Surrogate-model predictions (not first-principles results).

Al2 As4 Ba2 Ca1 (space group C2/m), substitutional Gd impurity at the Ca site (Gd(Ca)), in the growth that favours it most / ML-r2SCAN+rVV10 with HSE06 band edges (remark: further charges may be stable) / formation energy with the Fermi level at midgap: -0.17 eV
barium metaborate (BaB₂O₄) (space group P2₁/m), substitutional La impurity at the Ba site (La(Ba)), in the growth that favours it most / ML-r2SCAN with HSE06 band edges (remark: further charges may be stable) / formation energy with the Fermi level at midgap: -0.02 eV